Machine-learning estimates, not calculations

When CuAu(101) bonded to W2C(101) is calculated with surrogate r2SCAN+rVV10 (remark: this method has passed no lab check, and failed one on pairs that react), the work of separation is 3.2 J/m².
We ran surrogate r2SCAN+rVV10 on Cu(001) on Y2Si2O7(111) (thortveitite structure) (remark: this method failed a lab check: a work of adhesion's change between two substrates) and found that its work of separation is 0.9 J/m².
When NbTe2(10-1) on a MgTe2(100) substrate is calculated with surrogate r2SCAN+rVV10 (remark: this method failed a lab check: work of separation), the work of separation is 0.2 J/m².
When V3Si(111) on a ScRh3(111) substrate is calculated with surrogate r2SCAN+rVV10, the work of separation is 4.5 J/m².